At the ML-HSE06 level, Lu7 O18 Ti5 (P1) shows an estimated band gap of 1.89 eV.